Surrogate-model predictions

With estimated r2SCAN+rVV10, we obtain for hexagonal Re(0001) with a monoclinic Ta6S(100) overlayer a work of separation of 4.44 J/m². Calculations on TiAl(101) on LiCl(001) (rock salt structure) with estimated r2SCAN+rVV10 (remark: this method failed a lab check: a work of adhesion's change between two substrates) yield a work of separation of 0.37 J/m². Calculations on Fm-3m YN(100) on Fm-3m PbSe(100) with estimated r2SCAN+rVV10 yield a work of separation of 0.65 J/m². With estimated r2SCAN+rVV10, we obtain for tetragonal Nb21S8(110) with a tetragonal NbPd3(101) overlayer a work of separation of 4.66 J/m². With estimated r2SCAN+rVV10, we obtain for R-3m CdCN2(01-12) on P41212 SiO2(001) a work of separation of 1.47 J/m². With estimated r2SCAN+rVV10, we obtain for Cmc21 BaMgF4(010) on I-42d CuAlS2(101) a work of separation of 0.56 J/m². With estimated r2SCAN+rVV10, we obtain for orthorhombic GeAsSe(001) with a cubic Cs2PbCl6(100) overlayer a work of separation of 0.14 J/m². Calculations on orthorhombic Sr2Si(001) with a tetragonal NbGa3(001) overlayer with estimated r2SCAN+rVV10 (remark: this method failed a lab check: work of separation) yield a work of separation of 1.5 J/m². Calculations on rhombohedral CaCN2(11-20) with an orthorhombic LaInO3(100) overlayer with estimated r2SCAN+rVV10 yield a work of separation of 1.27 J/m². Calculations on hexagonal SrPd5(10-10) with a W(111) (Im-3m) overlayer with estimated r2SCAN+rVV10 yield a work of separation of 4.87 J/m². Calculations on P6/mmm ScB2(10-11) on R32 Ni3S2(10-11) with estimated r2SCAN+rVV10 yield a work of separation of 2.47 J/m². Calculations on a CuZn(110) coating on rhombohedral perovskite-type LaAlO3(10−14) with estimated r2SCAN+rVV10 (remark: this method failed a lab check: a work of adhesion's change between two substrates) yield a work of separation of 1.09 J/m². With estimated r2SCAN+rVV10, we obtain for cubic HoTl(100) with an orthorhombic HfSi(210) overlayer a work of separation of 2.68 J/m². Calculations on monoclinic Bi2O3(10-1) with an orthorhombic ZrSi2(021) overlayer with estimated r2SCAN+rVV10 (remark: this method failed a lab check: work of separation) yield a work of separation of 0.81 J/m². With estimated r2SCAN+rVV10, we obtain for rhombohedral UO2F2(0001) with a cubic YZn(100) overlayer (remark: this method failed a lab check: work of separation) a work of separation of 2.52 J/m². With estimated r2SCAN+rVV10, we obtain for orthorhombic Ag2O3(110) with a hexagonal SrIn2P2(0001) overlayer a work of separation of 3.34 J/m².